Q: What does ML-r2SCAN+rVV10 with HSE06 band edges give for Na₄OI₂(001) [I4/mmm]/SiC(110) [F-43m], fit 2?
A: The VBM of Na₄OI₂ relative to SiC is 0.22 eV.

Task: estimate the ML-r2SCAN meta-GGA result for Zn6CaZr(BO3)6 (space group R-3).
Answer: static εr 11.2

Q: What does ML-r2SCAN meta-GGA give for NdIr3B (space group Pm-3m)?
A: The K0 is 230 GPa.

Task: estimate the ML-r2SCAN meta-GGA result for BaY2GaNi10As6 (space group I-4m2).
Answer: Drude plasma energy ħΩ_p 2.74 eV

Task: estimate the ML-r2SCAN meta-GGA result for the (110) face of monoclinic CaInF₅ (calcium indium fluoride) (space group #15).
Answer: valence band maximum below the vacuum level 9.09 eV

Task: estimate the ML-r2SCAN meta-GGA result for tetragonal Zr₂Fe₂W intermetallic (space group #87).
Answer: K0 139 GPa

Q: What does ML-r2SCAN meta-GGA give for the (20-1) face of monoclinic Sc₆Si₆PtRh (space group #12)?
A: The workfunction is 3.44 eV.

Task: estimate the ML-r2SCAN+rVV10 result for a MoGe₂(101) [Pnma]/SbI₃(0001) [R-3] stack (remark: this method failed a lab check).
Answer: separation work 0.62 J/m²

Q: What does ML-r2SCAN meta-GGA give for monoclinic ZnNd₅Ga₄ intermetallic (space group #12)?
A: The Drude plasma energy ħΩ_p is 2.28 eV.

Task: estimate the ML-r2SCAN+rVV10 result for the (101) face of orthorhombic Ag₂MgSiS₄ (space group #74).
Answer: valence band maximum below the vacuum level 5.31 eV

Q: What does ML-r2SCAN meta-GGA give for trigonal Mg₃Al₂MoO₉ (magnesium aluminum molybdenum oxide) (space group #164) (at 300 K)?
A: The kL (no isotope scattering) is 6.8 W/m-K.

Task: estimate the ML-r2SCAN+rVV10 result for a Mo₂C(101) [Pbcn]/SiO₂(10-10) [P3₂21] stack (remark: this method failed a lab check).
Answer: separation work 3.07 J/m²

Task: estimate the ML-r2SCAN meta-GGA result for a-Zr₇₉B₁₂Si₉ (remark: a learned potential made the glass; the modulus is about 15% above a fully relaxed glass's).
Answer: Young's modulus 89 GPa

Task: estimate the ML-r2SCAN meta-GGA result for monoclinic Pd₂ScAu intermetallic (space group #11).
Answer: rigidity modulus 47.4 GPa

Q: What does ML-r2SCANh give for CaTa2O4 (space group Pbcm)?
A: The static εr is 11.2.

Task: estimate the ML-r2SCAN meta-GGA result for tetragonal Y₂ZrGa₂ intermetallic (space group #127).
Answer: K0 78 GPa

Task: estimate the ML-HSE06 with spin-orbit coupling where it matters, over all directions result for triclinic Cd₂InBGe₂N₆ (space group #1) (carriers: electrons).
Answer: average electron effective mass 0.226 m_0

Q: What does ML-r2SCAN meta-GGA give for Nb3Y on amorphous HfSiO4 (remark: a learned potential made the glass; this method failed a lab check)?
A: The eWF is 3.74 eV.

Q: What does ML-r2SCAN+rVV10 with HSE06 band edges give for interstitial O in Cd4Se3O (space group Pmn21) (in the growth that favours it most) (remark: further charges may be stable)?
A: The defect formation energy E^f for a mid-gap Fermi level is 1.72 eV.

Q: What does ML-r2SCAN meta-GGA give for monoclinic Cd₄GeS₆ (space group #9)?
A: The predicted band gap is 1.75 eV.

Q: What does ML-HSE06 hybrid DFT give for tetragonal Tl₉CeTe₆ (thallium cerium telluride) (space group #87)?
A: The predicted band gap is 0.85 eV.

Q: What does ML-r2SCAN on a learned potential's paths give for migration of the O interstitial in tetragonal HgZn₄O₅ (mercury zinc oxide) (space group #119) (path: the easiest)?
A: The E_mig is 0.96 eV.

Q: What does ML-HSE06 hybrid DFT give for the point defect Sr_Sc in orthorhombic Sc₂Mo₃O₁₂ (remark: further charges may be stable)?
A: The donor level (1+/0) above Ev is 0.51 eV.

Q: What does ML-r2SCAN meta-GGA give for tetragonal Cu₁₃Nb₂ intermetallic (space group #136)?
A: The K0 is 168 GPa.

Q: What does ML-r2SCAN+rVV10 give for triclinic HfSn₂Se₆ (hafnium tin selenide) (space group #2)?
A: The predicted band gap is 0.73 eV.

Task: estimate the ML-r2SCANh result for orthorhombic FeMgScN₂ (iron magnesium scandium nitride) (space group #44).
Answer: predicted band gap 0.50 eV

Q: What does ML-r2SCAN meta-GGA give for orthorhombic CaPd₂Si₃ (calcium palladium silicide) (space group #31)?
A: The resistivity ρ at 300 K is 33.4 μΩ cm.

Q: What does ML-HSE06 hybrid DFT give for the point defect Au_Ra in orthorhombic RaAu₂SiS₄ (space group #23) (remark: further charges may be stable)?
A: The acceptor level (0/1−) above Ev is 0.12 eV.

Q: What does ML-r2SCAN+rVV10 give for melt-quenched amorphous 22Ta₂O₅–35.4HfO₂–26.8TiO₂–15.9SiO₂ (mol%) (remark: a learned potential made the glass)?
A: The density ρ is 6.69 g cm⁻³.

Task: estimate the ML model of a dielectric-dependent hybrid + spin-orbit coupling result for the interface of BiScO₃ with KNbO₃ grown on PrScO₃(001) (remark: this method failed a lab check).
Answer: CBM of KNbO₃ relative to BiScO₃ -1.16 eV

Q: What does ML-r2SCAN meta-GGA give for Na(HNO3)3(NO3) (space group Cm) (at 300 K)?
A: The kL (no isotope scattering) is 0.83 W/m-K.

Q: What does ML-r2SCAN+U+rVV10 give for rhombohedral Na₂TlUCl₆ (sodium thallium uranium chloride) (space group #146)?
A: The mh is 38 m_0.